Estimates from a network trained on simulations for real and hypothetical materials:

Crystal & Space group & Case & Method & Remark & Charge-state transition level (0/-1) referenced to the VBM [eV] \\
\hline
CuAl$_{2}$AsS$_{2}$ & No. 119 & C$_{\mathrm{As}}$ & ML-r2SCAN with HSE06 band edges & further charges may be stable & 0.25 \\
YAgSe2 & P212121 & V on Y's site & ML-DD-RSH-CAM & further charges may be stable & 0.69 \\
TiFeRuSi & No. 216 & Ga$_{\mathrm{Si}}$ & ML-r2SCAN with HSE06 band edges & further charges may be stable & 0.00 \\
YAl$_{3}$(BO$_{3}$)$_{4}$ & No. 155 & N$_{\mathrm{O}}$ & ML-DD-RSH-CAM & further charges may be stable & 4.42 \\
Ti2Ni2GaSb & I-42d & Te on Sb's site & ML-HSE & further charges may be stable & 0.97 \\
MgGe2ZnSe4 & Cc & Co on Mg's site & ML-r2SCAN+rVV10 with HSE06 band edges & further charges may be stable & 1.14 \\
ZnMnSe$_{2}$ & No. 160 & N$_{\mathrm{Se}}$ & ML-r2SCAN+rVV10 with HSE06 band edges & further charges may be stable & 0.19 \\
LuIn$_{3}$Al$_{8}$P$_{12}$ & No. 1 & V$_{\mathrm{P}}$ & ML-r2SCAN with HSE06 band edges & further charges may be stable & 1.67 \\
Na$_{4}$GeO$_{4}$ & No. 2 & Sb$_{\mathrm{Ge}}$ & ML-r2SCAN with HSE06 band edges & further charges may be stable & 3.46 \\
BeO & No. 186 & Cu$_{\mathrm{i}}$ & ML-r2SCAN with HSE06 band edges & further charges may be stable & 7.08 \\
BaF$_{2}$ & No. 225 & K$_{\mathrm{Ba}}$ & ML-HSE & further charges may be stable & 1.26 \\
CuCrZrS$_{4}$ & No. 74 & V$_{\mathrm{Cr}}$ & ML-r2SCAN with HSE06 band edges & further charges may be stable & 0.25 \\
CsHoZnTe3 & Cmcm & Mg on Ho's site & ML-r2SCAN+rVV10 with HSE06 band edges & further charges may be stable; 4f levels left out & 0.26 \\
CdP$_{4}$ & No. 14 & C$_{\mathrm{P}}$ & ML-r2SCAN with HSE06 band edges & further charges may be stable & 0.03 \\
InLiAl$_{2}$S$_{4}$ & No. 121 & V$_{\mathrm{Li}}$ & ML-r2SCAN with HSE06 band edges & further charges may be stable & 0.55 \\
Mg$_{2}$Ge$_{3}$O$_{8}$ & No. 12 & Al$_{\mathrm{Ge}}$ & ML-HSE & further charges may be stable & 0.98 \\
Cs$_{2}$Zn(H$_{2}$P$_{2}$O$_{7}$)$_{2}$·2H$_{2}$O & No. 2 & O$_{\mathrm{i}}$ & ML-HSE & further charges may be stable & 2.99 \\
Ag$_{2}$HgGeTe$_{4}$ & No. 82 & O$_{\mathrm{Te}}$ & ML-HSE & further charges may be stable & 0.61 \\
Bi$_{2}$SiO$_{5}$ & No. 36 & Sn$_{\mathrm{Bi}}$ & ML-r2SCAN with HSE06 band edges & further charges may be stable & 2.23 \\
Ag$_{2}$FeAlTe$_{4}$ & No. 82 & V$_{\mathrm{Ag}}$ & ML-r2SCAN+rVV10 with HSE06 band edges & further charges may be stable & 0.08 \\
Cu$_{2}$CdSiTe$_{2}$Se$_{2}$ & No. 42 & Ga$_{\mathrm{Si}}$ & ML-r2SCAN+rVV10 with HSE06 band edges & further charges may be stable & 0.02 \\
CaS$_{3}$O$_{10}$ & No. 14 & C$_{\mathrm{O}}$ & ML-r2SCAN with HSE06 band edges & further charges may be stable & 4.06 \\
CdSiAs$_{2}$ & No. 122 & In$_{\mathrm{Si}}$ & ML-HSE & further charges may be stable & 0.02 \\
B1 MgO & - & Li$_{\mathrm{Mg}}$ & ML-HSE & further charges may be stable & 0.36 \\
MgSe$_{2}$ & No. 205 & Cl$_{\mathrm{Se}}$ & ML-r2SCAN with HSE06 band edges & further charges may be stable & 1.25 \\
YScO$_{3}$ & No. 73 & Zn$_{\mathrm{Sc}}$ & ML-DD-RSH-CAM & further charges may be stable & 2.04 \\
AgC$_{6}$F$_{5}$ & No. 63 & O$_{\mathrm{F}}$ & ML-r2SCAN+rVV10 with HSE06 band edges & further charges may be stable & 2.01 \\
ordered CdTe$_{0.25}$Se$_{0.25}$S$_{0.5}$ & I$\bar{4}$2m & Li$_{Cd}$ & ML-r2SCAN+rVV10 with HSE06 band edges & further charges may be stable & 0.16 \\
Mg$_{2}$Cd$_{3}$OS$_{4}$ & No. 119 & V$_{\mathrm{O}}$ & ML-HSE & further charges may be stable & 3.01 \\
MgNb2O4 & Pmma & N on O's site & ML-r2SCAN+rVV10 with HSE06 band edges & further charges may be stable & 0.10 \\
YOF & R-3m & F vacancy & ML-HSE & further charges may be stable & 5.79 \\
MgV$_{2}$O$_{6}$ & No. 12 & Mg$_{\mathrm{V}}$ & ML-r2SCAN with HSE06 band edges & further charges may be stable & 2.49 \\